Estimates for ideal, clean interfaces

P4/nmm BaHI(001) on P42/mnm MnF2(100) / ML-estimated r2SCAN+rVV10 / work of separation W_sep: 0.25 J m⁻²
Ti5Si4(001) covered by TbAs(100) / ML-estimated r2SCAN+rVV10 / work of separation W_sep: 1.91 J m⁻²
ZrC(100) covered by Co2MnAl(110) / ML-estimated r2SCAN+rVV10 / work of separation W_sep: 2.96 J m⁻²
CoSn(0001) covered by Nb5N6(0001) / ML-estimated r2SCAN+rVV10 / work of separation W_sep: 2.99 J m⁻²
Nb5B6(010) covered by NbIr(100) / ML-estimated r2SCAN+rVV10 / work of separation W_sep: 5.11 J m⁻²
Nb3Te4(10-10) covered by VTc(110) / ML-estimated r2SCAN+rVV10 / work of separation W_sep: 2.16 J m⁻²
P63/mmc TaS2(0001) on I4/mmm Bi2O2Te(112) / ML-estimated r2SCAN+rVV10 (remark: this method failed a lab check: work of separation) / work of separation W_sep: 0.51 J m⁻²
cubic ZnS(111)A covered by Si(111) / ML-estimated r2SCAN+rVV10 / work of separation W_sep: 1.47 J m⁻²
P42/mnm Ti2N(111) on Fm-3m Rb2O(110) / ML-estimated r2SCAN+rVV10 (remark: this method failed a lab check: work of separation) / work of separation W_sep: 1.35 J m⁻²
InPS4(100) covered by RuO2(101) / ML-estimated r2SCAN+rVV10 (remark: this method failed a lab check: work of separation) / work of separation W_sep: 0.6 J m⁻²
ZnTe(111)B covered by Ti2O(0001) / ML-estimated r2SCAN+rVV10 (remark: this method failed a lab check: work of separation) / work of separation W_sep: 2.32 J m⁻²
SiGe(110) covered by AlAsO4(01-12) / ML-estimated r2SCAN+rVV10 / work of separation W_sep: 1.55 J m⁻²
Ba2PbO4(001) covered by Mg2Ge(110) / ML-estimated r2SCAN+rVV10 / work of separation W_sep: 1.76 J m⁻²
P-62m Pd2Ge(10-10) on P21/c ZrO2(11-1) / ML-estimated r2SCAN+rVV10 (remark: this method failed a lab check: work of separation) / work of separation W_sep: 1.14 J m⁻²
SmRh(110) covered by Y3Ge5(001) / ML-estimated r2SCAN+rVV10 / work of separation W_sep: 2.52 J m⁻²
LiBr(100) covered by Rh(111) / ML-estimated r2SCAN+rVV10 (remark: this method failed a lab check: work of separation) / work of separation W_sep: 0.65 J m⁻²
CaCO3(0001) covered by RuAl2(111) / ML-estimated r2SCAN+rVV10 / work of separation W_sep: 0.83 J m⁻²
Pm-3m ErMg(110) on P42/n Zr3Ge(100) / ML-estimated r2SCAN+rVV10 / work of separation W_sep: 2.56 J m⁻²
BaBiO3(111) covered by In(101) / ML-estimated r2SCAN+rVV10 (remark: this method failed a lab check: work of separation) / work of separation W_sep: 1.57 J m⁻²
Sr2In2O5(100) covered by ZnGa2O4(100) / ML-estimated r2SCAN+rVV10 / work of separation W_sep: 3.49 J m⁻²
Im-3m Nb(110) on I4/mmm VNi3(101) / ML-estimated r2SCAN+rVV10 / work of separation W_sep: 4.85 J m⁻²
Cr(110) on TiO2-ended SrTiO3(001) (cubic perovskite structure) / ML-estimated r2SCAN+rVV10 (remark: this method failed a lab check: a work of adhesion's change between two substrates) / work of separation W_sep: 2.2 J m⁻²
LaFeO3(100) covered by TiGa3(112) / ML-estimated r2SCAN+rVV10 (remark: this method failed a lab check: work of separation) / work of separation W_sep: 1.51 J m⁻²
IrSi(010) covered by α-W(100) / ML-estimated r2SCAN+rVV10 / work of separation W_sep: 4.64 J m⁻²
P63/mmc Tc(0001) on C2/m Hf2Te(001) / ML-estimated r2SCAN+rVV10 / work of separation W_sep: 2.5 J m⁻²
HoS(100) covered by TiAl(001) / ML-estimated r2SCAN+rVV10 / work of separation W_sep: 2.47 J m⁻²
La2O2S(0001) covered by InP(111)A / ML-estimated r2SCAN+rVV10 / work of separation W_sep: 1.08 J m⁻²
Nb3Al2C(100) covered by Pd(100) / ML-estimated r2SCAN+rVV10 / work of separation W_sep: 4.6 J m⁻²
Cd(0001)/rock salt-type LiF(110) / ML-estimated r2SCAN+rVV10 (remark: this method failed a lab check: a work of adhesion's change between two substrates) / work of separation W_sep: 0.41 J m⁻²
PbSe(111) covered by ZrSe2(0001) / ML-estimated r2SCAN+rVV10 / work of separation W_sep: 0.3 J m⁻²
Ce(001) on NbB(111) (CrB structure) / ML-estimated r2SCAN+rVV10 (remark: this method has passed no lab check, and failed one on pairs that react) / work of separation W_sep: 3.17 J m⁻²
RbTmS2(10-14) covered by Mg3Sb2(0001) / ML-estimated r2SCAN+rVV10 / work of separation W_sep: 0.9 J m⁻²